Surrogate-model predictions for possibly hypothetical materials (not simulated directly).

## cubic Ga1 Li1 Rh1 V1 in No. 216, interstitial vanadium
ML-r²SCAN+rVV10 with HSE06 band edges results
remark: further charges may be stable
(+/0) CTL above the VBM: 0.69 eV

## tetragonal Hf1 O4 V1 in No. 109, hafnium-on-vanadium antisite defect (Hf_{V})
ML-r²SCAN with HSE06 band edges results
remark: further charges may be stable
(+/0) CTL above the VBM: 0.68 eV

## FeSi4As4 in P1, Er on As's site
ML-hybrid DFT (HSE06) results
remark: further charges may be stable; 4f levels left out
(+/0) CTL above the VBM: 0.77 eV

## tetragonal Ba1 La2 O5 Pd1 in No. 127, chlorine at the oxygen position (ClO)
ML-hybrid DFT (HSE06) results
remark: further charges may be stable
(+/0) CTL above the VBM: 2.92 eV

## monoclinic Cd1 Cu2 S2 Se2 Sn1 in No. 5, antimony at the tin position (SbSn)
ML-hybrid DFT (HSE06) results
remark: further charges may be stable
(+/0) CTL above the VBM: 0.66 eV

## cubic Ge3 N4 in No. 227, oxygen at the nitrogen position (ON)
ML-r²SCAN with HSE06 band edges results
remark: further charges may be stable
(+/0) CTL above the VBM: 3.38 eV

## CaSb2Te4 in R-3m, La on Ca's site
ML-r²SCAN with HSE06 band edges results
remark: further charges may be stable
(+/0) CTL above the VBM: 0.92 eV

## barium tetragermanate-type BaSi4O9 in No. 150, antimony at the silicon position (SbSi)
ML-r²SCAN with HSE06 band edges results
remark: further charges may be stable
(+/0) CTL above the VBM: 4.07 eV